Machine-learning estimates, not calculations

ML-predicted HSE06 predicts that B on Hf's site next to Cd on Hf's site in monoclinic HfO2 (P21/c) has a complex binding energy (neutral defects, positive = bound) of 1.32 eV.